Values estimated by a neural network for real and hypothetical materials.

With ML-r2SCAN with HSE06's shift, we obtain for amorphous Zn56In26W18 oxide (remark: a learned potential made the glass; this method failed a lab check) a refractive index at 633 nm of 2.064.

Calculations on amorphous Se43Y43Al14 oxide with ML-r2SCAN with HSE06's shift (remark: a learned potential made the glass; this method failed a lab check) yield a refractive index at 633 nm of 1.890.

With ML-r2SCAN with HSE06's shift, we obtain for glassy Ga2O3-SnO2 (35.1 mol% Ga2O3, balance SnO2) (remark: a learned potential made the glass; this method failed a lab check) a refractive index at 633 nm of 2.000.

Calculations on glassy In0.59Zn0.26Sn0.15O1.445 with ML-r2SCAN with HSE06's shift (remark: a learned potential made the glass; this method failed a lab check) yield a refractive index at 633 nm of 2.134.

Calculations on amorphous Si62Ca22Al16 oxynitride with 25% N with ML-r2SCAN with HSE06's shift (remark: a learned potential made the glass; this method failed a lab check) yield a refractive index at 633 nm of 1.697.

With ML-r2SCAN with HSE06's shift, we obtain for glassy Si0.9Zr0.1O0.71N0.86 (remark: a learned potential made the glass; this method failed a lab check) a refractive index at 633 nm of 1.887.

With ML-r2SCAN with HSE06's shift, we obtain for amorphous La83Mo17 oxide (remark: a learned potential made the glass; this method failed a lab check) a refractive index at 633 nm of 2.078.

With ML-r2SCAN with HSE06's shift, we obtain for glassy Al2O3-Nb2O5-HfO2-CaO (25 mol% HfO2, 18.8 mol% CaO and 14.8 mol% Nb2O5, balance Al2O3) (remark: a learned potential made the glass; this method failed a lab check) a refractive index at 633 nm of 1.891.

With ML-r2SCAN with HSE06's shift, we obtain for amorphous Zn44In40Al16 oxide (remark: a learned potential made the glass; this method failed a lab check) a refractive index at 633 nm of 2.024.

Calculations on glassy SiO2-B2O3-Na2O (26.1 mol% B2O3 and 4.6 mol% Na2O, balance SiO2) with ML-r2SCAN with HSE06's shift (remark: a learned potential made the glass; this method failed a lab check) yield a refractive index at 633 nm of 1.461.

Calculations on glassy Hf0.9Si0.1O0.71N0.86 with ML-r2SCAN with HSE06's shift (remark: a learned potential made the glass; this method failed a lab check) yield a refractive index at 633 nm of 2.456.

With ML-r2SCAN with HSE06's shift, we obtain for glassy Al2O3-SrO (26.1 mol% SrO, balance Al2O3) (remark: a learned potential made the glass; this method failed a lab check) a refractive index at 633 nm of 1.667.

With ML-r2SCAN with HSE06's shift, we obtain for glassy ZnO-Sc2O3-In2O3-WO3 (14 mol% WO3, 9.9 mol% Sc2O3 and 7 mol% In2O3, balance ZnO) (remark: a learned potential made the glass; this method failed a lab check) a refractive index at 633 nm of 2.063.

Calculations on amorphous La60Ta35Al5 oxide with ML-r2SCAN with HSE06's shift (remark: a learned potential made the glass; this method failed a lab check) yield a refractive index at 633 nm of 2.054.

Calculations on amorphous Zn62Ge30As8 oxide with ML-r2SCAN with HSE06's shift (remark: a learned potential made the glass; this method failed a lab check) yield a refractive index at 633 nm of 1.889.

Calculations on amorphous Al39Hf28Nb19Ti14 oxide with ML-r2SCAN with HSE06's shift (remark: a learned potential made the glass; this method failed a lab check) yield a refractive index at 633 nm of 2.031.